Estimates from a network trained on simulations for materials that may not exist (not calculations).

infinite-layer nickelate GdNiO$_2$ | ML-r2SCAN+U | ratio of absorption cross-section to particle volume for a small sphere suspended in water at wavelengths of 400 to 700 nm 8.7 μm²/μm³
VWMn$_4$ (F$\bar{4}$3m) | ML-DFT (r2SCAN) | ratio of absorption cross-section to particle volume for a small sphere suspended in water at wavelengths of 400 to 700 nm 9 μm²/μm³
Sc$_6$Nb$_3$C$_8$ (P$\bar{3}$1m) | ML-DFT (r2SCAN) | ratio of absorption cross-section to particle volume for a small sphere suspended in water at wavelengths of 400 to 700 nm 15 μm²/μm³
Ni4FeGa5 (P4/mmm) | ML-DFT (r2SCAN) | ratio of absorption cross-section to particle volume for a small sphere suspended in water at wavelengths of 400 to 700 nm 19 μm²/μm³
Gd$_3$Ni$_2$Al$_4$ (C2/m) | ML-DFT (r2SCAN) | ratio of absorption cross-section to particle volume for a small sphere suspended in water at wavelengths of 400 to 700 nm 17 μm²/μm³
La$_{15}$Ga$_{10}$As$_5$Au$_6$ (C2/m) | ML-DFT (r2SCAN) | ratio of absorption cross-section to particle volume for a small sphere suspended in water at wavelengths of 400 to 700 nm 17 μm²/μm³
Ba$_9$Mg$_6$TiAl$_{23}$ (R$\bar{3}$m) | ML-DFT (r2SCAN) | ratio of absorption cross-section to particle volume for a small sphere suspended in water at wavelengths of 400 to 700 nm 13 μm²/μm³
Li3Cu4Ge2 (P-62m) | ML-DFT (r2SCAN) | ratio of absorption cross-section to particle volume for a small sphere suspended in water at wavelengths of 400 to 700 nm 24 μm²/μm³
La$_2$AuIn$_7$ (P4mm) | ML-DFT (r2SCAN) | ratio of absorption cross-section to particle volume for a small sphere suspended in water at wavelengths of 400 to 700 nm 12 μm²/μm³
BaMgGa (P4/nmm) | ML-DFT (r2SCAN) | ratio of absorption cross-section to particle volume for a small sphere suspended in water at wavelengths of 400 to 700 nm 18 μm²/μm³
Ca$_3$AgPd$_2$ (Cmmm) | ML-DFT (r2SCAN) | ratio of absorption cross-section to particle volume for a small sphere suspended in water at wavelengths of 400 to 700 nm 42 μm²/μm³
BaSrPd$_2$Ir$_2$ (P$\bar{3}$m1) | ML-r2SCAN+rVV10 | ratio of absorption cross-section to particle volume for a small sphere suspended in water at wavelengths of 400 to 700 nm 15 μm²/μm³
ScTi$_2$In$_3$Si$_9$Ni$_3$ (Pm) | ML-DFT (r2SCAN) | ratio of absorption cross-section to particle volume for a small sphere suspended in water at wavelengths of 400 to 700 nm 11 μm²/μm³
Mn$_3$CuSn$_4$Pd$_4$Pt$_4$ (P2/m) | ML-DFT (r2SCAN) | ratio of absorption cross-section to particle volume for a small sphere suspended in water at wavelengths of 400 to 700 nm 18 μm²/μm³
Ho$_3$Ir$_3$Ga$_8$ (Immm) | ML-DFT (r2SCAN) | ratio of absorption cross-section to particle volume for a small sphere suspended in water at wavelengths of 400 to 700 nm 12 μm²/μm³
Ca$_3$Ag$_7$Se$_2$ (R$\bar{3}$m) | ML-DFT (r2SCAN) | ratio of absorption cross-section to particle volume for a small sphere suspended in water at wavelengths of 400 to 700 nm 33 μm²/μm³